At the ML-DFT-r2SCAN level, Ti6Be2Si2WC5 (space group Imma) shows a predicted VBM–CBM gap of 0.00 eV.
At the ML-DFT-r2SCAN level, CaAg7Ga5 (space group Imm2) shows a predicted VBM–CBM gap of 0.00 eV.
According to ML-DFT-r2SCAN, HfZr3C4 (space group R-3m) has a predicted VBM–CBM gap of 0.00 eV.
At the ML-DFT-r2SCAN level, Ca6Cu9Sn7Ge9 (space group Pcca) shows a predicted VBM–CBM gap of 0.00 eV.